Approximate values from a learned model (not first-principles results):

| Formula | Method | Remark | Barrier height Φ_Bn [eV] |
|---|---|---|---|
| GaGeTe(0001) contacted by SiTe₂(101̄0) | ML-r2SCAN+rVV10 with HSE06 band edges | this method failed a lab check | 0.8 |
| InN(112̄0) contacted by MgB₂(101̄0) | ML-r2SCAN+rVV10 with HSE06 band edges | this method failed a lab check | -0.8 |
| MoO₃(100) contacted by TiAl₃(112) | ML-r2SCAN+rVV10 with HSE06 band edges | this method failed a lab check | 0.2 |
| cubic GeTe(100) contacted by Ni₃N(0001) | ML-r2SCAN+rVV10 with HSE06 band edges | this method failed a lab check | 0.3 |